Machine-learning estimates, not calculations

alpha-SnO [P4/nmm], strontium on the tin site beside a carbon atom occupying a tin site by ML-estimated HSE06 (remark: shallow levels aren't counted) → ε(+2/0) − E_V 0.21 eV
orthorhombic Si2N2O, C on N's site next to In on Si's site by ML-HSE06 (remark: shallow levels aren't counted) → -1/-2 level relative to the VBM 3.77 eV